ML-r²SCAN with HSE06's shift predicts that amorphous Ba0.53Hf0.47O1.47 (remark: a learned potential made the glass; this method failed a lab check) has a predicted Tauc gap of 5.02 eV.
ML-r²SCAN with HSE06's shift predicts that amorphous Ge0.3Nb0.28Pb0.22La0.2O1.82 (remark: a learned potential made the glass; this method failed a lab check) has a predicted Tauc gap of 4.11 eV.